# Neural-network predictions for real and hypothetical materials

With ML-r²SCAN, we obtain for a neutral Te vacancy in TlGdTe$_2$ (space group P6$_3$/mmc, hexagonal) (in the tellurium-rich limit) a formation energy E$_f$ of 3.74 eV.
With ML-r²SCAN, we obtain for a neutral O vacancy in LiSr2IO6 (space group I4/m) (O-rich) a formation energy E$_f$ of 2.42 eV.
With ML-r2SCAN+rVV10, we obtain for a neutral Se vacancy in TlSnSe$_3$ (space group P$\bar{1}$, triclinic) (in the selenium-rich limit) a formation energy E$_f$ of 0.87 eV.
Calculations on a neutral Si vacancy in Fe$_3$PbSi (space group R$\bar{3}$m, rhombohedral) (in the silicon-rich limit) with ML-r²SCAN yield a formation energy E$_f$ of 2.01 eV.
With ML-r²SCAN, we obtain for a neutral P vacancy in U$_6$Mg$_{23}$P (space group Fm$\bar{3}$m, cubic) (in the phosphorus-rich limit) a formation energy E$_f$ of 3.73 eV.
With ML-r2SCAN+U, we obtain for a neutral O vacancy in CaGe$_7$O$_{12}$ (space group Im$\bar{3}$, cubic) (in the oxygen-rich limit) a formation energy E$_f$ of 3.84 eV.
Calculations on a neutral S vacancy in Ge$_2$MnS$_4$ (space group C2/m, monoclinic) (in the sulfur-rich limit) with ML-r²SCAN yield a formation energy E$_f$ of 1.59 eV.
With ML-r²SCAN, we obtain for a neutral Zn vacancy in Ba$_3$Ag$_2$Zn$_9$ (space group Immm, orthorhombic) (in the zinc-rich limit) a formation energy E$_f$ of 0.53 eV.